Machine-learning estimates, not calculations

Within ML-predicted r2SCAN+rVV10, Pna21 ZnSiN2(010) on Cmcm CsCuO(100) is found to have a work of separation of 0.91 J/m².

Within ML-predicted r2SCAN+rVV10, the Pm-3m VTc(111)/Pm-3m YbHg(111) interface is found to have a work of separation of 2.68 J/m².